* Pd3P2S8 [P-3m1], interstitial H: ML-HSE06 (remark: further charges may be stable) (0/+) level relative to the valence band maximum 1.89 eV